Estimates for ideal, clean interfaces

With ML-estimated r²SCAN+rVV10, we obtain for the Cr(110)–WSi2(101) interface (remark: this method has passed no lab check, and failed one on pairs that react) an ideal work of separation of 4.06 J m-2.
With ML-estimated r²SCAN+rVV10, we obtain for Nb4O5(201)/PtTe(0001) an ideal work of separation of 1.14 J m-2.
Calculations on YIr2(111)/YPt2(111) with ML-estimated r²SCAN+rVV10 yield an ideal work of separation of 4.86 J m-2.
Calculations on Ni2Ge(100)/Mn2Au(001) with ML-estimated r²SCAN+rVV10 yield an ideal work of separation of 3.21 J m-2.
With ML-estimated r²SCAN+rVV10, we obtain for TiRu(111)/BaGeO3(001) (remark: this method failed a lab check: work of separation) an ideal work of separation of 1.33 J m-2.
With ML-estimated r²SCAN+rVV10, we obtain for BeF2(10-10)/ZnSiO3(100) an ideal work of separation of 0.88 J m-2.
Calculations on P63/mmc Tc(10-10) on Cmcm NiB(111) with ML-estimated r²SCAN+rVV10 yield an ideal work of separation of 4.39 J m-2.
Calculations on Ir(100)/Cu2ZnSnS4(001) with ML-estimated r²SCAN+rVV10 (remark: this method failed a lab check: work of separation) yield an ideal work of separation of 2.34 J m-2.
With ML-estimated r²SCAN+rVV10, we obtain for Pt3Si(10-1)/ZnF2(100) (remark: this method failed a lab check: work of separation) an ideal work of separation of 0.65 J m-2.
With ML-estimated r²SCAN+rVV10, we obtain for Ba3SnO(100)/Li2PdO2(001) (remark: this method failed a lab check: work of separation) an ideal work of separation of 1.42 J m-2.
Calculations on the TiAl(101)–Mo2C(110) interface with ML-estimated r²SCAN+rVV10 (remark: this method has passed no lab check, and failed one on pairs that react) yield an ideal work of separation of 3.87 J m-2.
With ML-estimated r²SCAN+rVV10, we obtain for RbSmSe2(10-11)/RbLuSe2(10-11) an ideal work of separation of 0.62 J m-2.
With ML-estimated r²SCAN+rVV10, we obtain for P-3m1 CaMg2As2(0001) on P-3m1 Pd3P2S8(0001) an ideal work of separation of 0.25 J m-2.
Calculations on Ga2AsP(112) [zincblende (110)]/AlP(110) with ML-estimated r²SCAN+rVV10 yield an ideal work of separation of 2.13 J m-2.
With ML-estimated r²SCAN+rVV10, we obtain for YAg(110)/ZnSiN2(010) (remark: this method failed a lab check: work of separation) an ideal work of separation of 2.23 J m-2.
With ML-estimated r²SCAN+rVV10, we obtain for I4/mmm SrGa4(103) on P63/mmc Ti3Al(10-10) an ideal work of separation of 2.57 J m-2.
With ML-estimated r²SCAN+rVV10, we obtain for CoGe2(201)/PdHg(110) an ideal work of separation of 2.01 J m-2.
With ML-estimated r²SCAN+rVV10, we obtain for KH(100)/InGaN2(100) [wurtzite (11-20)] an ideal work of separation of 1.36 J m-2.
With ML-estimated r²SCAN+rVV10, we obtain for SiTe2(01-11)/Fe(110) an ideal work of separation of 2.82 J m-2.
With ML-estimated r²SCAN+rVV10, we obtain for the Y(0001)–PdSi(011) interface (remark: this method has passed no lab check, and failed one on pairs that react) an ideal work of separation of 3.35 J m-2.
With ML-estimated r²SCAN+rVV10, we obtain for ScPt(111)/IrO2(101) an ideal work of separation of 4.51 J m-2.
With ML-estimated r²SCAN+rVV10, we obtain for RbSmS2(10-14)/PbS(110) an ideal work of separation of 0.54 J m-2.
With ML-estimated r²SCAN+rVV10, we obtain for FeAl3Si2(110)/rhombohedral Al2O3(0001) (remark: this method failed a lab check: work of separation) an ideal work of separation of 1.75 J m-2.
With ML-estimated r²SCAN+rVV10, we obtain for Fd-3m YRh2(100) on Im-3m Mo(100) an ideal work of separation of 4.42 J m-2.
With ML-estimated r²SCAN+rVV10, we obtain for R-3m MoB2(01-12) on Fm-3m LaSb(100) an ideal work of separation of 1.87 J m-2.
With ML-estimated r²SCAN+rVV10, we obtain for Xe(110)/La2Zr2O7(110) an ideal work of separation of 0.18 J m-2.
Calculations on TaIr3(100)/FeB(210) with ML-estimated r²SCAN+rVV10 yield an ideal work of separation of 5.53 J m-2.
With ML-estimated r²SCAN+rVV10, we obtain for LaGa2(0001)/ZrSi2(001) an ideal work of separation of 2.11 J m-2.
With ML-estimated r²SCAN+rVV10, we obtain for Sr(10-11)/Sn(110) an ideal work of separation of 1.76 J m-2.
Calculations on Pm-3m Cu3Au(100) on Fm-3m Rh(100) with ML-estimated r²SCAN+rVV10 yield an ideal work of separation of 5.04 J m-2.
With ML-estimated r²SCAN+rVV10, we obtain for bcc W(100)/MgSe2(110) (remark: this method failed a lab check: work of separation) an ideal work of separation of 3.06 J m-2.
Calculations on Hf(0001)/PtSb(10-10) with ML-estimated r²SCAN+rVV10 yield an ideal work of separation of 3.27 J m-2.